| Compound | Space group | System | Method | Remark | Result |
|---|---|---|---|---|---|
| Ba₂Sr₂Ni₇GaV₈O₃₂ | P1, triclinic | at T = 300 K | ML-r²SCAN+U | - | isotopically pure lattice thermal conductivity 2.39 W/m·K |
| Ba₂CaBi₂ | Cmc2₁, orthorhombic | point defect Ge_{Bi}, growth conditions giving the lowest defect formation energy | ML-r²SCAN+rVV10 with HSE06 band edges | further charges may be stable | ΔHf (EF = E_VBM + Eg/2) 0.93 eV |
| Hf₂CoRhAs₂ | Pm, monoclinic | - | ML-r2SCAN | - | me* 1.70 m₀ |
| Ca₈Sc₂Zn | Im3̄m, cubic | - | ML-r2SCAN | - | estimated band gap 0.00 eV |